Estimated by a model fitted to DFT

estimated r²SCAN+rVV10 gives VTc(110) [Pm$\bar{3}$m] on a CuInSe$_{2}$(101) [I$\bar{4}$2d] substrate (remark: this method failed a lab check: work of separation) a work of separation (WoS) of 2.35 J/m².
estimated r²SCAN+rVV10 predicts that Fm-3m LaBi(100) on Im-3m V(110) has a work of separation (WoS) of 2.11 J/m².